* NH4H2PO2 (#67), P-on-H antisite, defect formation energy minimized over growth conditions: ML-r2SCAN with HSE06 band edges (remark: further charges may be stable) formation energy with Fermi level at valence band top (charge +2) -1.6 eV
* chromium monogermanide (#198): ML-r2SCAN log moment slope with log volume 1.6
* MnGe(BO3)2 (#148), temperature: 300 K: ML-r2SCAN+U median lifetime (heat carriers) 9 ps
* Al4CO4(010)/TiO2(110) (P4_2/mnm): ML-r2SCAN+rVV10 with HSE06 band edges conduction offset (film less substrate) 2.0 eV
* Ba4PaRu3O12 (#8): ML-r2SCAN volume 15 Å³ per atom
* Ti6Fe6Ni5Ir (#156): ML-r2SCAN density 8.0 g/cm³
* Y3BiSe2 (P-3m1): ML-r2SCAN+rVV10 states at Fermi level with spin-orbit coupling 0.41 per eV per atom
* SiIr4B4 (#86): ML-r2SCAN Young's modulus 213 GPa